Estimated by a model fitted to DFT

cubic Y2O3, Be on the Y site paired with an extra, interstitial Li atom / ML-HSE06 (remark: shallow levels aren't counted) / thermodynamic +1/0 level above the valence band 0.99 eV
ZrSiO4 in I41/amd, complex of Hf substituting for Zr and P substituting for Si / ML-estimated HSE06 (remark: shallow levels aren't counted) / ε(-1/-2) referenced to the valence band edge 6.27 eV
h-BN, chlorine interstitial beside gallium at a nitrogen site / ML-predicted HSE06 (remark: shallow levels aren't counted) / transition level for +2/+1 relative to the VBM 0.84 eV
CuAu-I ordered InGaAs2, Si_In-Ta_In complex, an ordered alloy / surrogate HSE06 (remark: shallow levels aren't counted) / +3/+2 level relative to the VBM 0.11 eV
wurtzite AlN, nearest-neighbor pair of an extra, interstitial Na atom and Ge replacing an Al atom / estimated HSE06 (remark: shallow levels aren't counted) / position of the 0/-1 level above the VBM 5.42 eV
bixbyite In2O3 in Ia-3, nearest-neighbor pair of interstitial lithium and a zinc atom occupying an indium site / ML-predicted HSE06 (remark: shallow levels aren't counted) / transition level above valence band (+1/0) 0.42 eV
wurtzite ZnO, Ag in place of one Zn atom paired with Si in place of one O atom / ML-HSE06 (remark: shallow levels aren't counted) / +3/+1 level, VBM-referenced 1.29 eV
hafnon, HfSiO4, Sr on Hf's site next to Ta on Si's site / surrogate HSE06 (remark: shallow levels aren't counted) / position of the +1/-1 level above the VBM 0.83 eV